Rough figures, taken from calculations and perturbed at random.

Within the approximate r2SCAN approximation, the interface segregation energy with respect to a bulk-like site in Si₀.₇₅Ge₀.₂₅ for Se substituting for Ge or Si at the Si₀.₇₅Ge₀.₂₅/Si(110) heterointerface (0.6×10¹⁴ per cm²) (remark: the alloy is an ordered stand-in) takes the value about 0.0 eV.
Our approximate r2SCAN+rVV10 with HSE06 band edges estimate of the valence band step from the substrate to the film for a film of MoS₂(0001) (P6₃/mmc) on Cu₂HgSiTe₄(103) (I4̄2m) is -0.5 eV.
In the approximate r2SCAN description of Cd in Au at 850 K, the segregation energy at the most favorable site is about -0.04 eV.
The table lists the approximate r2SCAN+rVV10 with HSE06 band edges conduction band step from the substrate to the film for a film of BaBr₂(101) (Pnma) on HfO₂(101̄) (P2₁/c) as 0.1 eV.
With approximate HSE06, the pair binding energy for (Al_{Si}–V_{O})′ from Al_{Si}′ + V_{O}× (energy released on pairing) for an aluminum substitutional on silicon neighboring an oxygen monovacancy in hafnium silicate (I4₁/amd) is about 0.22 eV.
For a system consisting of niobium-vacancy-assisted migration of niobium-site aluminum in bcc niobium (Im3̄m), the approximate r2SCAN vacancy formation energy is about 2.61 eV.
The short answer is that the approximate r2SCAN with HSE06 band edges hole barrier height for La3Ru on amorphous ZrO2 (remark: a learned potential made the glass; doubtful) is 4.3 eV.
For the metastable Ec − ε(2−/3−) for an oxygen monovacancy neighboring the hydrogen interstitial in α-beryllium oxide, the approximate HSE06 value is 2.1 eV.
In approximate HSE06, the ΔE_seg (bulk Si → interface) associated with Al_Ge or Al_Si at the interface between Si and the Si₀.₇₅Ge₀.₂₅(001) substrate (1.66×10¹⁴ per cm²) (remark: the alloy is an ordered stand-in) is -0.20 eV.
Density functional theory with approximate r2SCAN with HSE06 band edges puts the hole barrier height for an AuPb₂/Si(111) Schottky contact (remark: this method failed its lab check) at about -0.26 eV.
For O migration by the vacancy mechanism in Si3N4 (P63/m, β-phase, on N's site, paired with a vacancy of N, charge +2) (remark: At the highest saddle the closed shell isn't the lowest electronic state), approximate HSE06 gives the Em along [0 0 1] as about 5.23 eV.
